Surrogate-model predictions

ML-predicted HSE predicts that P on O's site next to interstitial Ni in HfO2 (space group Pca21) (remark: shallow levels aren't counted) has a transition level ε(2+/+) measured from the VBM of 2.35 eV. estimated HSE gives a Be–Sc defect pair (Be$_\text{C}$–Sc$_\text{C}$) in 3C-silicon carbide (space group F$\bar{4}$3m) (remark: shallow levels aren't counted) a transition level ε(+/0) measured from the VBM of 1.11 eV. estimated HSE predicts that C on O's site next to a vacancy of Al in alpha-Al2O3 (space group R-3c) (remark: shallow levels aren't counted) has a transition level ε(3-/4-) measured from the VBM of 5.44 eV.